Rough figures, taken from calculations and perturbed at random

When a vacancy of Mo next to a vacancy of Mo in 2H-MoS2 (P63/mmc) is calculated with approximate HSE06 (remark: v_Mo–v_Mo can rearrange into a lower defect), the binding energy (positive if they attract) (between neutral defects) is 2.54 eV.
We ran approximate HSE06 on the (C_O + Cl_O) complex in β-Ga2O3 and found that its binding energy (positive if they attract) (Fermi level at mid-gap) is -0.48 eV.
We ran approximate HSE06 on the (V_Hf + H_i) complex in monoclinic ordered Hf0.5Zr0.5O2 (Pc) (ordered alloy) (remark: v_Hf can rearrange into a lower defect) and found that its binding energy (positive if they attract) (v_Hf(-4) + H_i(+1) → v_Hf–H_i(-3)) is 1.85 eV.
When the (Ba_Hf + F_O) complex in m-HfO2 is calculated with approximate HSE06 (remark: the host may rearrange around Ba_Hf–F_O(+2); a lower state of Ba_Hf–F_O(+2) may be missing; the host may rearrange around Ba_Hf(+1); a lower state of Ba_Hf(+1) may be missing), the binding energy (positive if they attract) (Ba_Hf(+1) + F_O(+1) → Ba_Hf–F_O(+2)) is 0.58 eV.
We ran approximate HSE06 on the (Ge_La + N_O) complex in hexagonal La2O3 (P-3m1) (remark: some electrons of Ge_La–N_O(-4) may be the host's own) and found that its binding energy (positive if they attract) (Ge_La(-3) + N_O(-1) → Ge_La–N_O(-4)) is -0.04 eV.
We ran approximate HSE06 on the (Ga_Al + Mg_Al) complex in alpha-Al2O3 and found that its binding energy (positive if they attract) (Ga_Al(0) + Mg_Al(+1) → Ga_Al–Mg_Al(+1)) is -0.22 eV.
We ran approximate r2SCAN on vacancy-mediated Be diffusion on the B sublattice in zinc-blende BN (F-43m) (-4 charge state) (remark: The guest and the vacancy have formal charges of one sign, so they may repel, and be kept together only by the definition) and found that its migration barrier (in all three dimensions) is 3.47 eV.
We ran approximate HSE06 on the (Bi_Si + Ga_Si) complex in diamond cubic Si (Fd-3m) and found that its binding energy (positive if they attract) (between neutral defects) is 1.15 eV.
We ran approximate HSE06 on the (B_Al + V_Al) complex in w-AlN (remark: B_Al–v_Al(+3) can rearrange into a lower defect; the host may rearrange around B_Al–v_Al(+3); B_Al–v_Al can rearrange into a lower defect) and found that its transition level above valence band (+3/+1) is 0.19 eV.
When the (P_Si + Ti_Hf) complex in hafnon (HfSiO4) is calculated with approximate HSE06, the binding energy (positive if they attract) (P_Si(-1) + Ti_Hf(-1) → P_Si–Ti_Hf(-2)) is -0.06 eV.
When Al on Ge's site next to Sb on Ge's site in diamond-cubic Ge (Fd-3m) is calculated with approximate HSE06, the binding energy (positive if they attract) (Fermi level at the conduction band's bottom) is 0.03 eV.
We ran approximate HSE06 on the (Al_Zr + F_O) complex in monoclinic ZrO2 and found that its binding energy (positive if they attract) (Al_Zr(0) + F_O(+1) → Al_Zr–F_O(+1)) is 0.1 eV.
When interstitial H (H_i) diffusion in β-Si3N4 (P63/m) (+1 charge state) is calculated with approximate HSE06, the migration barrier (along [0 0 1]) is 0.82 eV.
We ran approximate r2SCAN on interstitial Ti (Ti_i) diffusion in bulk 2H-WSe2 (P63/mmc) (+2 charge state, unpaired electrons: 2) (remark: r2SCAN's barrier changed by -0.13 eV from the smaller supercell to the larger, so it may not be converged in the cell's size) and found that its migration barrier (within the (0 0 1) plane) is 0.69 eV.
We ran approximate HSE06 on Ge migration by the interstitial mechanism in SiC (P63mc) (4H, charge 0) and found that its migration barrier (within the (0 0 1) plane) is 2.13 eV.
We ran approximate HSE06 on the (Si_Ga + Sn_In) complex in CuAu-I ordered In0.5Ga0.5As (ordered alloy) and found that its binding energy (positive if they attract) (Si_Ga(+1) + Sn_In(+1) → Si_Ga–Sn_In(+2)) is -0.34 eV.